Crystal & Space group & Method & Predicted lowest direct bandgap [eV] \\
\hline
CsMg$_{4}$SbAs$_{2}$ & P4/mmm, No. 123 & ML-r2SCAN+rVV10 & 1.38 \\
BaV2O6 & Pmc21 & ML-r2SCAN & 2.76 \\
Sn$_{6}$ScAl(BO$_{3}$)$_{6}$ & R-3, No. 148 & ML-r2SCAN0 & 5.08 \\
vanadium niobium sulfide VNbS$_{3}$ & P6$_{3}$22, No. 182 & ML-r2SCAN & 0.29 \\
copper hafnium oxide Cu$_{4}$HfO$_{4}$ & Pcca, No. 54 & ML-r2SCAN & 1.28 \\
lithium manganese oxide Li$_{5}$Mn$_{7}$O$_{16}$ & Pnnm, No. 58 & ML-HSE06 & 2.16 \\
beryllium calcium oxide Be$_{4}$CaO$_{5}$ & I4/m, No. 87 & ML-r2SCAN & 5.89 \\
Ra$_{2}$BaCu$_{2}$HgO$_{6}$ & P-1, No. 2 & ML-r2SCAN & 0.99 \\